SrZr0.25Sn0.75O3/Ba0.5Ca0.5Hf0.75Ge0.25O3 heterojunction, coherently strained to (001)-oriented NdGaO3; an ML model of a dielectric-dependent hybrid+SOC (remark: this method failed a lab check); hole barrier from the first layer into the second -0.3 eV